ML-r²SCAN with HSE06's shift gives a-Ga–Ge–Se (14 at.% Ga, 6 at.% Ge and 80 at.% Se) (remark: a learned potential made the glass; this method failed a lab check) an estimated Eg (Tauc) of 1.42 eV.
ML-r²SCAN with HSE06's shift predicts that a-Ta0.52Ti0.27Sr0.21Ox (remark: a learned potential made the glass; this method failed a lab check) has an estimated Eg (Tauc) of 4.42 eV.
ML-r²SCAN with HSE06's shift gives a-Al0.47Hf0.41W0.12Ox (remark: a learned potential made the glass; this method failed a lab check) an estimated Eg (Tauc) of 4.30 eV.
ML-r²SCAN with HSE06's shift gives a-Si0.43Mg0.34P0.23Ox (remark: a learned potential made the glass; this method failed a lab check) an estimated Eg (Tauc) of 6.73 eV.